Estimates from a network trained on simulations for known or invented materials (not simulated directly)

We ran ML-HSE06 on MgVCrCdH8 (space group P21, No. 4) and found that its estimated energy gap is 1.1 eV.

When Li2Y2O2TeSe (space group P4mm, No. 99) is calculated with ML-HSE06, the estimated energy gap is 2.7 eV.